Surrogate-model predictions

Crystal, Space group, Case, Theory, Remark, Result
ZrHfO4, No. 7, "nearest-neighbor V(Zr)–In(Hf) pair, an ordered alloy", ML-estimated DFT-HSE06, shallow levels aren't counted, (+1/0) defect level above the top of the valence band 0.74 eV
fcc Rh, -, Cd–vacancy pair moving on the Rh sublattice, ML-estimated DFT-r2SCAN, -, migration barrier 1.9 eV
ferroelectric orthorhombic HfO2, -, nearest-neighbor Co(i)–Zr(Hf) pair, surrogate DFT-HSE06, shallow levels aren't counted, (0/-1) defect level below the bottom of the conduction band 1.07 eV
La2O3, P-3m1, "Ni migration by the interstitial mechanism, hexagonal, charge +1", surrogate DFT-r2SCAN, -, migration barrier 0.77 eV
monoclinic ZrO2, No. 14, nearest-neighbor H(i)–Sn(Zr) pair, ML-estimated DFT-HSE06, -, binding energy (positive means attraction) for (Sn(Zr)–H(i))[-1] from Sn(Zr)[0] + H(i)[-1] 0.52 eV
zinc-blende InP, -, nearest-neighbor K(i)–F(i) pair, estimated DFT-HSE06, shallow levels aren't counted, (+2/0) defect level above the top of the valence band 0.02 eV
corundum Al2O3, -, "interstitial Co (Co(i)) diffusion, charge state +2", ML-DFT-HSE06, -, migration barrier 3.05 eV
α-quartz SiO2, P3221, Al on Si's site next to Re on Si's site, ML-estimated DFT-HSE06, -, binding energy (positive means attraction) for (Al(Si)–Re(Si))[+2] from Al(Si)[0] + Re(Si)[+2] 1.94 eV
wurtzite AlN, No. 186, nearest-neighbor N(i)–Fe(Al) pair, estimated DFT-HSE06, shallow levels aren't counted, (+1/0) defect level above the top of the valence band 1.72 eV
wurtzite GaN, P63mc, Li on Ga's site next to Y on Ga's site, ML-predicted DFT-HSE06, -, binding energy (positive means attraction) for (Li(Ga)–Y(Ga))[+1] from Li(Ga)[+1] + Y(Ga)[0] 0.41 eV
4H-SiC, -, nearest-neighbor S(C)–Pd(Si) pair, ML-predicted DFT-HSE06, -, binding energy (positive means attraction) for (Pd(Si)–S(C))[-1] from Pd(Si)[-2] + S(C)[+1] 2.23 eV
diamond cubic Si, -, nearest-neighbor Cl(i)–Pd(Si) pair, estimated DFT-HSE06, -, binding energy (positive means attraction) for neutral defects 1.47 eV
HfSiO4, I41/amd, Mn on Hf's site next to S on O's site, surrogate DFT-HSE06, -, binding energy (positive means attraction) for (Mn(Hf)–S(O))[-3] from Mn(Hf)[-3] + S(O)[0] 1.15 eV
c-BN, -, nearest-neighbor W(B)–Si(B) pair, ML-DFT-HSE06, -, binding energy (positive means attraction) for (Si(B)–W(B))[0] from Si(B)[+1] + W(B)[-1] 1.29 eV
cubic Sc2O3, -, nearest-neighbor Lu(Sc)–Fe(Sc) pair, ML-estimated DFT-HSE06, -, binding energy (positive means attraction) for (Fe(Sc)–Lu(Sc))[-1] from Fe(Sc)[-1] + Lu(Sc)[0] 0.1 eV
zinc-blende GaAs, -, nearest-neighbor Ta(Ga)–S(As) pair, ML-predicted DFT-HSE06, -, binding energy (positive means attraction) for (S(As)–Ta(Ga))[+1] from S(As)[+1] + Ta(Ga)[0] 0.38 eV
β-Ga2O3, C2/m, Mo on Ga's site next to Sn on Ga's site, estimated DFT-HSE06, shallow levels aren't counted, (+2/+1) defect level above the top of the valence band 2.8 eV
TiC, Fm-3m, "Ta migration by the vacancy mechanism, rock-salt, on Ti's site, paired with a vacancy of Ti", ML-predicted DFT-r2SCAN, -, migration barrier 5.49 eV
bixbyite In2O3, -, "As–vacancy pair moving on the O sublattice, charge state -1", surrogate DFT-HSE06, -, migration barrier 2.96 eV
zinc-blende AlAs, No. 216, nearest-neighbor F(As)–Cl(As) pair, ML-estimated DFT-HSE06, -, binding energy (positive means attraction) for neutral defects 1.29 eV
diamond-cubic C, -, "Sb–vacancy pair moving on the C sublattice, charge state +1", ML-predicted DFT-r2SCAN, -, migration barrier 10.56 eV
TiO2, P42/mnm, "Co migration by the interstitial mechanism, rutile, charge +2", estimated DFT-r2SCAN, -, migration barrier 0.75 eV